ML-r2SCAN+rVV10 gives the nickel monoaluminide (110)–calcite-structured magnesium carbonate (10−14) interface (remark: this method failed a lab check) a work of separation of 0.4 J/m².
ML-r2SCAN gives orthorhombic Al2Cu3Pd in Cmc21 a plasma frequency of 5.4 eV.
ML-r2SCAN gives Y2Nb4SeOF12 in P2 a static permittivity of 9.
ML-r2SCAN predicts that the (100) surface of Ca2TeS in Pnma has an ionization energy of 5.0 eV.
ML-r2SCAN gives SrSeO4 in P21/c (remark: without LO-TO splitting) a top optical phonon of 914 cm-1.
ML-r2SCAN+rVV10 gives tetragonal AsGa2Mg6Sb5 in I-42d a mean lattice thermal conductivity with one isotope of each element at 300 K by the Boltzmann equation in r2SCAN of 4 W/(m K).
an ML model of a dielectric-dependent hybrid + SOC gives the interface of SrxCa1−xHfO3 (x = 0.5) with BaxPb1−xSnO3 (x = 0.5) (substrate: AgNbO3(001)) (remark: this method failed a lab check) an electron barrier from the first layer into the second of -2.8 eV.
ML-r2SCAN+rVV10 gives a-P59C39N2 (at.%, mass density 2.525 g cm⁻³) (remark: a learned potential made the glass) a Young's modulus of 182 GPa.
ML-r2SCAN predicts that a La5Si3 contact on cadmium sulfide (10-10) has an interface energy of -2.3 J/m².
ML-r2SCAN+rVV10 predicts that Rb2SiS3 in Cm has a hole mass of 4 m_e.
ML-r2SCAN predicts that amorphous SiO2/HfO2 with an oxide layer of 50% Ta and 50% Zr, at 3.6×10¹⁴ cations/cm² (remark: a learned potential made the glass; this method failed a lab check; the HfO2 is largely crystalline) has a threshold shift of -0.12 V.
ML-r2SCAN+rVV10 with HSE06 band edges predicts that the orthorhombic Zr3AlN(001)/indium monoselenide (0001) (P-6m2) contact (remark: this method failed a lab check) has an electron barrier of 0.7 eV.
ML-r2SCAN predicts that a (100)-oriented surface of monoclinic F8Rb2Ti in C2/m has a surface energy of 0.1 J/m2.
ML-r2SCAN+U+rVV10 gives cubic CaCl6Cs2Sn in Fm-3m a mean electron mass of 0.8 m_e.
an ML model of the study of adsorption in HSE06+D4 (starting from r2SCAN's structures) gives a (001)-oriented surface of orthorhombic Ge4Hf2Nb3 in Pnma an adsorption energy of H by HSE06+D4 of -1.0 eV.
ML-r2SCAN+rVV10 with HSE06 band edges predicts that tetragonal Cs2HgO2(110) covered by rhombohedral sodium lutetium sulfide (0001) has a valence offset (film less substrate) of 0.8 eV.